Calculated results with some random noise added

germanium dioxide (GeO2) (P42/mnm, no. 136), indium diffusing interstitially, rutile, q = +3 by approximate r²SCAN (remark: In r2SCAN a form with the displaced host atom further from the guest, or the host further rearranged, lies up to 0.5 eV below the lowest compact form) -> migration barrier (along [0 0 1]) 0.9 eV
SnO2 (P42/mnm), Cl migration by the vacancy mechanism, rutile, on O's site, paired with a vacancy of O, charge +1 by approximate r²SCAN (remark: The lowest form has the vacancy as far from the guest as the definition allows, so they may repel, and be kept together only by the definition) -> migration barrier (along [0 0 1]) 3.81 eV
WSe2 (P63/mmc), Cu migration by the interstitial mechanism, bulk 2H, charge +1 by approximate HSE -> migration barrier (within the (0 0 1) plane) 0.57 eV
SiC (F-43m), vanadium migration by the interstitial mechanism, 3C, charge +2, unpaired electrons: 3 by approximate r²SCAN (remark: If the spin changes on the way, to 1 unpaired electrons, the barrier in r2SCAN could be as low as 2.49 eV; If the spin changes on the way, to 1 unpaired electrons, the barrier in HSE06 could be as low as 2.58 eV) -> migration barrier (in all three dimensions) 2.92 eV
germanium (Ge) (Fd-3m, no. 227), migration of the Sb_Ge–V_Ge pair, diamond-cubic, q = -2, unpaired electrons: 1 by approximate r²SCAN (remark: At the lowest form or the saddle a carrier is only weakly bound, and spreads over much of the supercell; The program warned of excitonic_instability at the lowest form or on the highest hop, so an electronic state may not be the lowest) -> migration barrier (in all three dimensions) 0.77 eV
Y3Al5O12 (Ia-3d), Au migration by the interstitial mechanism, garnet, charge -1 by approximate r²SCAN (remark: r2SCAN's barrier changed by +0.37 eV from the smaller supercell to the larger, so it may not be converged in the cell's size; In r2SCAN a form with the displaced host atom further from the guest, or the host further rearranged, lies up to 0.9 eV below the lowest compact form) -> migration barrier (in all three dimensions) 1.3 eV
titanium dioxide (TiO2) (I41/amd, no. 141), migration of the Hf_Ti–V_Ti pair, anatase, q = -4 by approximate r²SCAN (remark: The r2SCAN search in 216 sites also met a path whose top is at only about 2.3 eV) -> migration barrier (within the (1 0 -1) plane) 3 eV
rhodium (Rh) (Fm-3m, no. 225), migration of the Co_Rh–V_Rh pair, fcc by approximate r²SCAN -> migration barrier (in all three dimensions) 1.3 eV
Y2O3 (Ia-3), Zr migration by the interstitial mechanism, bixbyite, charge +2 by approximate HSE (remark: If the spin changes on the way, to 2 unpaired electrons, the barrier in r2SCAN could be as low as 2.01 eV; If the spin changes on the way, to 2 unpaired electrons, the barrier in HSE06 could be as low as 1.94 eV) -> migration barrier (in all three dimensions) 2.08 eV
zinc sulfide (ZnS) (F-43m, no. 216), oxygen diffusing interstitially, zinc-blende, q = -2 by approximate r²SCAN -> migration barrier (in all three dimensions) 1.94 eV
gallium nitride (GaN) (P63mc, no. 186), nickel diffusing interstitially, wurtzite, q = +2, unpaired electrons: 2 by approximate HSE -> migration barrier (within the (0 0 1) plane) 2.16 eV
ruthenium (Ru) (P63/mmc, no. 194), migration of the Ta_Ru–V_Ru pair, hcp by approximate r²SCAN -> migration barrier (in all three dimensions) 2.24 eV